* orthorhombic Ba2TiNb2WO12 (Pbam), neutral missing oxygen atom, O-rich: ML-r²SCAN ΔEf 4.86 eV
* hexagonal RbMgBe3F9 (P-6c2), neutral missing rubidium atom, Rb-rich: ML-r²SCAN ΔEf 8.46 eV
* orthorhombic Sc2SiTe (Cmcm), neutral missing scandium atom, Sc-rich: ML-r²SCAN ΔEf 2.14 eV
* CaTiO3 (R3c), neutral Ti vacancy, Ti-rich: ML-r²SCAN ΔEf 14.37 eV
* orthorhombic Pd2Pt2Sn (Fdd2), neutral missing platinum atom, Pt-rich: ML-r²SCAN ΔEf 0.63 eV
* orthorhombic K2AgNbSe4 (C2221), neutral missing silver atom, Ag-rich: ML-r²SCAN ΔEf 1.28 eV
* Ba2GeTe4 (Ama2), neutral Te vacancy, Te-rich: ML-r2SCAN+rVV10 ΔEf 1.34 eV
* La3Rh6Sn5 (Pmmn), neutral Sn vacancy, Sn-rich: ML-r²SCAN ΔEf 2.51 eV
* orthorhombic Mg10Ga5Ag15Rh2 (Immm), neutral missing rhodium atom, Rh-rich: ML-r²SCAN ΔEf 1.41 eV
* orthorhombic MgCd2O3 (Cmc21), neutral missing oxygen atom, O-rich: ML-HSE ΔEf 3.21 eV
* tetragonal MgCrZr2N4 (I-4m2), neutral missing nitrogen atom, N-rich: ML-r²SCAN ΔEf 2.69 eV
* tetragonal LaCoGa3 (I4mm), neutral missing gallium atom, Ga-rich: ML-r²SCAN ΔEf 1.63 eV